Cu2MgZrS4 (space group I-4), V_{S}× defect, S-rich / ML-r²SCAN / formation energy: 4.00 eV
Rb2SnTeS2 (space group C2/m), (100) face / ML-r²SCAN+rVV10 / surface energy: 0.22 J/m²
HfTa4Ti3Si4 (space group P-6) / ML-r²SCAN / bulk modulus: 181 GPa
CsGdTe2 (space group R-3m), (10-14) face, from the bulk band edges / ML-r²SCAN+rVV10 / ionization potential: 4.43 eV
GeO2 (space group Pbcn), H_{i} defect / ML-r²SCAN with HSE06 band edges (remark: further charges may be stable) / transition level above valence band (+1/0): 3.97 eV
Cs2TeSe4 (space group C2/m) / ML-r²SCAN+rVV10 (remark: without LO-TO splitting) / highest zone-center phonon frequency: 248 cm⁻¹
monolayer indium monoselenide supported on PtTe / ML-r²SCAN+rVV10 with HSE06 band edges (remark: this method failed a lab check) / electron barrier: 0.69 eV
BaSi7P10 (space group P1), La_{Ba} defect, in the growth environment that most promotes this defect / ML-r²SCAN with HSE06 band edges (remark: further charges may be stable) / formation energy with Fermi level in mid gap: 0.31 eV
amorphous Ni76Hf24 / ML-r²SCAN (remark: a learned potential made the glass) / formation energy: -0.30 eV/atom
La3MgAg4 (space group P4/mmm), (113) face / ML-r²SCAN / work function: 3.02 eV
Pd7Tl (space group Fm-3m) / ML-r²SCAN / predicted band gap: 0.00 eV
C7H8O3 (space group P-1) / ML-r²SCAN / static dielectric constant: 3.94